Machine-learning estimates, not calculations

ML-estimated HSE06 predicts that Cd on the Hf site next to a Si_Hf substitution in monoclinic HfO2 has a binding energy for all-neutral constituents of 1.04 eV.
ML-predicted HSE06 gives a complex of Si on the O site and a Cl atom at an interstitial site in m-ZrO2 (remark: shallow levels aren't counted) a +3/+1 ionization level above the VBM of 2.81 eV.
ML-estimated HSE06 predicts that a complex of B replacing a Si atom and a Mg_Si substitution in 3C-SiC (F-43m) (remark: shallow levels aren't counted) has a location of ε(-2/-3) above the valence band edge of 1.95 eV.
ML-HSE06 gives a Sr atom occupying a W site paired with an extra, interstitial C atom in bulk 2H-WS2 a binding energy, neutral complex from neutral partners of 2.78 eV.